- Cu3Ru [I4/mmm]: ML-r²SCAN electronic DOS at the Fermi energy 0.571 per eV per atom